* amorphous Al2O3 covered by crystalline AlTc, with 2 interfacial O atoms per nm²: ML-DFT-r2SCAN (remark: a learned potential made the glass; this method failed a lab check) Φ_m,eff 4.5 eV
* Hf4GaP2 (space group P63/mmc), (10-13) surface: ML-DFT-r2SCAN WF 3.9 eV
* NiFeInO4 (space group P21/m, no. 11), O vacancy, in the growth regime where the defect forms most readily: ML-r2SCAN with HSE06 band edges (remark: further charges may be stable) formation energy with the Fermi level at midgap 1.1 eV
* Rb2AgLuCl6 (space group P-42m, no. 111): ML-r2SCAN+rVV10 effective hole mass 1.4 mₑ
* ZrZn11 (space group P4mm, no. 99): ML-DFT-r2SCAN shear modulus μ 52 GPa
* Sr6Sc23 (space group Fm-3m, no. 225), (100) surface plane: an ML model of the study of adsorption in HSE06 (starting from r2SCAN's structures) HSE06 adsorption energy of CO -3.6 eV
* Ni3Hf3Os4Au2 (space group Pmm2, no. 25): ML-DFT-r2SCAN intraband plasma energy at the r2SCAN level 3.3 eV
* Am4Mg3Nb6S20O12 (space group R3m, no. 160): ML-DFT-r2SCAN unscreened plasma frequency 0.4 eV
* amorphous silicon boron aluminum oxynitride (B/(Si+B+Al) = 0.31, Al/(Si+B+Al) = 0.12, N/(N+O) = 0.19): ML-r2SCAN+rVV10 (remark: a learned potential made the glass) elastic modulus 78 GPa
* P63/mmc AuSn(10-11) on Fm-3m CaF2(111): ML-r2SCAN+rVV10 with HSE06 band edges (remark: this method failed a lab check) E_c − E_F at the interface 3.8 eV
* La3YGa2HgSe9 (space group R3m, no. 160): ML-r2SCAN+rVV10 B_0 37 GPa
* amorphous Sn55Si45 oxide: ML-r2SCAN+rVV10 (remark: a learned potential made the glass) elastic modulus 83 GPa
* Ti13H30C13Cl2O8 (space group P21, no. 4): ML-r2SCAN+rVV10 predicted band gap E_g 0.1 eV
* KScO2 (space group I41/amd, no. 141): ML-DFT-r2SCAN ε(0) 18
* Sr2ZnO3 (space group Pnma, no. 62), N-for-O substitution, in the growth regime where the defect forms most readily: ML-r2SCAN with HSE06 band edges (remark: further charges may be stable) formation energy with the Fermi level at midgap 2.3 eV
* Ba2MgGe2O7 (space group Cc, no. 9), temperature: 300 K: ML-DFT-r2SCAN isotopically pure lattice thermal conductivity 2.4 W/m·K